Estimates, from a fitted model

For each compound: ML-estimated band gap energy [electron volts]; ML-estimated bulk modulus [GPa]; ML-estimated thermal conductivity [W/(m K)]; ML-estimated Young modulus [GPa]; ML-estimated volume per atom [Å³ per atom]
CsSn0.8Ge0.2Br3 | 1.88 16.7 0.430 21.4 38
La4Fe(AsS5)2 | 1.33 58 1.15 65 23
Er4Si3O12 | 7.02 146 4.05 177 12.6
LiGa0.5La0.5Ge2Se6 | 2.11 33.6 0.69 41.5 26
Ta2Te2RuO9 | 2.08 87 2.08 136 13.5
GeS1.8Se0.2 | 3.02 19.8 2.64 32.2 25
Ba2NdNbS6 | 1.53 64 0.77 69 25
Ni0.99Nb0.01O | 3.78 189 23.5 230 9.1
Na8SiO6 | 4.00 55 2.55 69 13.5
Cs0.2Tl0.8Sn2Br5 | 3.02 16.7 0.369 21.5 32
CsScTe2O6 | 3.95 34.7 1.23 53 18.1
In0.3Ga0.7As0.73P0.27 | 1.44 73 6.1 100 23
Ba2BrN (R-3m) | 1.91 40.6 1.23 51 29
Ba3Sb2Te7 | 0.67 27.6 0.62 39.3 37
In2GaCoAs3P | 0.76 70 2.60 88 22
Ca0.2Cu0.8MoO4 | 2.13 78 2.19 89 13.4
Mg0.7Sr0.3O | 6.21 126 6.3 204 11.8
Ce3Si2Se8I | 2.11 45.2 0.75 57 27
NbSeSc0.2S0.8 | 0.21 94 2.42 121 19.7
Ga2SeRe2O11 | 3.64 38.5 2.28 61 14.3
Cu4As2Br3 | 1.71 35.9 0.82 40.6 21
Rb1.54Cu0.65Ti7.35O16 | 2.41 135 2.19 155 12.5
ScLaS3 | 2.20 79 1.75 93 22
Hg0.76Cu0.24O | 1.77 56 2.67 46.5 15.0
Sr2MnCu2Se2O2 | 1.69 68 1.88 91 17.1
Nb0.04CuBi0.96SCl2 | 1.28 42.0 0.78 45.7 22
GePtSe4 | 1.12 38.7 4.60 57 22
BaMg(NO3)4 | 4.60 34.4 2.01 36.4 12.6
BiOF0.6Cl0.4 | 3.44 70 0.97 81 16.1
Na2Cd3S4O12 | 4.85 41.0 1.36 49.9 14.1
Ge2Ru | 0.36 169 6.1 221 15.3
Lu0.76Nd0.24VO4 | 3.61 133 6.3 135 13.4